Estimates for ideal, clean interfaces

[surrogate r2SCAN+rVV10] monoclinic Hf2Te (001) on a cubic CuCl (100) substrate (remark: this method failed a lab check: work of separation): work of separation W_sep = 0.97 J m⁻²
[surrogate r2SCAN+rVV10] Pnma Ca2Si(001) on P4mm PbTiO3(100): work of separation W_sep = 2.05 J m⁻²
[surrogate r2SCAN+rVV10] tetragonal CuAl2 (101) on a rhombohedral RbTmS2 (10-11) substrate (remark: this method failed a lab check: work of separation): work of separation W_sep = 0.85 J m⁻²
[surrogate r2SCAN+rVV10] monoclinic NbAs2 (20-1) on an orthorhombic PdGe (111) substrate: work of separation W_sep = 2.16 J m⁻²
[surrogate r2SCAN+rVV10] P213 PtAl(100) on Im-3m Na(110): work of separation W_sep = 1.45 J m⁻²
[surrogate r2SCAN+rVV10] bcc Nb (100) on an orthorhombic CaBr2 (110) substrate (remark: this method failed a lab check: work of separation): work of separation W_sep = 0.61 J m⁻²
[surrogate r2SCAN+rVV10] α2-Ti3Al (0001) on a fcc Al (111) substrate: work of separation W_sep = 3.8 J m⁻²
[surrogate r2SCAN+rVV10] cubic HfN (100) on a cubic YPd3 (110) substrate: work of separation W_sep = 2.84 J m⁻²
[surrogate r2SCAN+rVV10] FeB-type ZrGe (001) on a hexagonal Tm (0001) substrate: work of separation W_sep = 2.75 J m⁻²
[surrogate r2SCAN+rVV10] Fm-3m Ir(110) on Fm-3m PbTe(110) (remark: this method failed a lab check: work of separation): work of separation W_sep = 2.27 J m⁻²
[surrogate r2SCAN+rVV10] Pnma ZrPtGe(101) on P6/mmm ThNi2(0001): work of separation W_sep = 3.8 J m⁻²
[surrogate r2SCAN+rVV10] Ga(010) on Ti2N(111) (anti-rutile structure) (remark: this method has passed no lab check, and failed one on pairs that react): work of separation W_sep = 2.35 J m⁻²
[surrogate r2SCAN+rVV10] orthorhombic LaCrO3 (100) on a cubic MgAl2O4 (110) substrate: work of separation W_sep = 2.94 J m⁻²
[surrogate r2SCAN+rVV10] I4/mmm MoSi2(110) on P6/mmm ZrB2(10-11): work of separation W_sep = 3.63 J m⁻²
[surrogate r2SCAN+rVV10] cubic YPt3 (110) on a tetragonal BaAu2O4 (110) substrate (remark: this method failed a lab check: work of separation): work of separation W_sep = 2.44 J m⁻²
[surrogate r2SCAN+rVV10] Co (0001)–Mo2N (101) interface (remark: this method has passed no lab check, and failed one on pairs that react): work of separation W_sep = 3.63 J m⁻²